These calculated values have been blurred a little, so none is exact

One Hf atom in place of a host Al atom immediately neighbouring the N-on-O substitution in theta-Al2O3 was studied in approximate HSE06 (remark: the host may rearrange around Hf_Al–N_O(+3)), where its +3/+2 ionization level above the VBM equals 0.08 eV.

A missing S atom beside Cl on the S site in zinc-blende ZnS was studied in approximate HSE06 (remark: the host may rearrange around Cl_S–v_S(0)), where its E_B (neutral) equals 0.94 eV.

Within approximate HSE06, the C-on-Si substitution and the B_Si substitutional defect on neighbouring sites in β-Si3N4 (remark: some electrons of B_Si–C_Si(-4) may be the host's own; B_Si–C_Si(-4) may not be converged; C_Si(-4) can rearrange into a lower defect; some electrons of C_Si(-4) may be the host's own; C_Si(-4) may not be converged) is found to have an equilibrium binding energy at the conduction band's bottom of -1.09 eV.

The Be_Si-Sc_Si complex in 4H-SiC was studied in approximate HSE06 (remark: Be_Si–Sc_Si(+1) can rearrange into a lower defect; Be_Si–Sc_Si can rearrange into a lower defect), where its binding energy (positive if they attract) (Fermi level at the valence band's top) equals 1.23 eV.